# Neural-network predictions for materials that may not exist (not first-principles results)

Within ML-r2SCAN+rVV10, Fm-3m LiI(100) on P63mc BeO(10-10) is found to have a shortest interatomic distance across the interface of 2.06 Å.